Machine-learning estimates, not calculations

estimated HSE06 run on hafnon, HfSiO4, complex of Ga at a Si site and La replacing a Hf atom (remark: shallow levels aren't counted) finished: 0/-1 level, VBM-referenced = 0.71 eV
surrogate HSE06 run on monoclinic HfO2, La replacing a Hf atom paired with an extra, interstitial N atom (remark: shallow levels aren't counted) finished: -1/-2 level relative to the VBM = 2.87 eV
estimated HSE06 run on β-Ga2O3, Al_Ga-Fe_Ga complex (remark: shallow levels aren't counted) finished: E(+1/0) − E_VBM = 0.67 eV
estimated HSE06 run on wurtzite GaN, nearest-neighbor pair of Y substituting for Ga and a Be atom occupying a Ga site (remark: shallow levels aren't counted) finished: transition level for 0/-1 relative to the VBM = 0.57 eV
ML-predicted HSE06 run on diamond cubic Si [Fd-3m], Ge_Si-Mn_i complex (remark: shallow levels aren't counted) finished: thermodynamic charge transition level (+1/0) from the valence band = 1 eV
ML-estimated HSE06 run on α-quartz SiO2, complex of a Sr_Si substitution and a F atom at an interstitial site (remark: shallow levels aren't counted) finished: ε(+1/0) − E_V = 1.72 eV
surrogate HSE06 run on monoclinic ZrO2 [P21/c], Cl on O's site next to interstitial Cu (remark: shallow levels aren't counted) finished: ε(+4/+3) referenced to the valence band edge = 0.49 eV
estimated HSE06 run on rutile GeO2, Br_O-V_Ge complex (remark: shallow levels aren't counted) finished: transition level for -1/-3 relative to the VBM = 2.14 eV